ML-r2SCAN gives intermetallic ScAu$_{5}$Al in P4/mmm, #123 an incompressibility of 131 GPa.
ML-r2SCAN gives NaFe$_{6}$Cu$_{4}$BP$_{12}$ in I4mm, #107 an incompressibility of 151 GPa.